Approximate values from a learned model for possibly hypothetical materials (not simulated directly):

[ML-r2SCAN+rVV10 with HSE06 band edges] GdGaO3(100)/La2SiO5(100) junction (remark: 4f levels left out): Ev(film) - Ev(substrate) = -0.43 eV
[ML-r2SCAN+rVV10 with HSE06 band edges] InN(11-20)/AgScO2(01-12) junction: Ev(film) - Ev(substrate) = 0.51 eV
[ML-r2SCAN+rVV10 with HSE06 band edges] Pnna GeAsSe(001) on Fd-3m C(100): Ev(film) - Ev(substrate) = 0.16 eV
[ML-r2SCAN+rVV10 with HSE06 band edges] CaNb2O4(100)/CdZnTe2(100) [zincblende (110)] junction: Ev(film) - Ev(substrate) = 0.88 eV
[ML-r2SCAN+rVV10 with HSE06 band edges] trigonal Si3N4(10-10)/cubic CdS(110) junction: Ev(film) - Ev(substrate) = -0.44 eV
[ML-r2SCAN+rVV10 with HSE06 band edges] rhombohedral Al2O3(0001)/Dy2O2Te(103) junction (remark: 4f levels left out): Ev(film) - Ev(substrate) = -3.62 eV
[ML-r2SCAN+rVV10 with HSE06 band edges] ZrSe3(001)/BaHfN2(001) junction: Ev(film) - Ev(substrate) = -0.37 eV
[ML-r2SCAN+rVV10 with HSE06 band edges] Fm-3m BaTe(100) on F-43m ZnSe(110): Ev(film) - Ev(substrate) = 0.59 eV
[ML-r2SCAN+rVV10 with HSE06 band edges] NaF(100)/trigonal SiO2(10-11) junction, coincidence cell 2: Ev(film) - Ev(substrate) = 0.23 eV
[ML-r2SCAN+rVV10 with HSE06 band edges] MgGeP2(110)/t-ZrO2(100) junction, coincidence cell 2: Ev(film) - Ev(substrate) = 3.38 eV
[ML-r2SCAN+rVV10 with HSE06 band edges] Nb2O5(111)/Bi2Te3(0001) junction: Ev(film) - Ev(substrate) = -2.69 eV
[ML-r2SCAN+rVV10 with HSE06 band edges] FeS2(100)/ZnGa2O4(100) junction: Ev(film) - Ev(substrate) = 2.16 eV